Approximate values: calculated results with some random noise added.

At the approximate r2SCAN meta-GGA level, the solute segregation energy at the strongest trapping site for Cd solute in Pd at 650 K is about -0.33 eV.
Note that the approximate r2SCAN+rVV10 work of separation for I41/a CaWO4(001) on Pca21 ZrO2(100) is about 2.08 J/m2.
Next is N substituting for Ge or Si at the Si0.5Ge0.5/Si(110) heterointerface (sheet concentration of 1.19×10¹⁴ atoms/cm²) (remark: another sort of site lies lower; the alloy is an ordered stand-in), where approximate r2SCAN meta-GGA puts the ΔE vs. main interface site (Si site, Si0.5Ge0.5 atomic layer 1) at 0.0 eV.
If approximate r2SCAN meta-GGA is used for Al solute in Mo at 650 K, the resulting solute segregation energy at the strongest trapping site is -0.7 eV.
In the approximate r2SCAN with HSE06 band edges description of the HfNi2Ga–α-Ga2O3(0001) interface (remark: this method failed its lab check), the hole barrier height is 4.43 eV.
We consider the Al0.8125Ga0.1875As0.25Sb0.75/GaSb heterojunction on GaSb(110), for which the approximate HSE06 with spin–orbit coupling valence band offset Ev(Al0.8125Ga0.1875As0.25Sb0.75) − Ev(GaSb) is about -0.45 eV.
Question: For the Mo3Si–ZnTe(110) interface (remark: this method failed a lab check: a barrier's change between two contacts on one III–V crystal; this method failed a lab check: a barrier's change between two nitrides or other such compounds on Si or Ge), what is the hole barrier height in approximate r2SCAN with HSE06 band edges? Answer: about 0.73 eV.
The trap level Et − Ev (+/−) obtained with approximate HSE06 hybrid DFT for As on N's site next to interstitial F in wurtzite GaN (P63mc) (remark: the host may rearrange around As_N–F_i(+1); As_N–F_i can rearrange into a lower defect) is about 2.1 eV.
In approximate r2SCAN meta-GGA, the activation barrier for 3D migration (upper bound) associated with W migration by the interstitial mechanism in LaAlO3 (R-3c, rhombohedral, charge +2, unpaired electrons: 2) (remark: If the spin changes on the way, to 0 unpaired electrons, the barrier in r2SCAN could be as low as 1.05 eV, or lower if opposite spins part; If the spin changes on the way, to 0 unpaired electrons, the barrier in HSE06 could be as low as 1.02 eV, or lower if opposite spins part) is 1.45 eV.
Approximate r2SCAN+rVV10 with HSE06 band edges | monolayer PtS2 stacked on monolayer MoO3 (remark: unreliable, as it has next to no gap) | conduction band offset Ec(PtS2) − Ec(MoO3) | about 2.4 eV
With approximate HSE06 with spin–orbit coupling, the conduction band offset Ec(In0.1875Al0.8125N) − Ec(In0.125Ga0.875N) for In0.125Ga0.875N/In0.1875Al0.8125N on GaN(10−10) is about 0.3 eV.
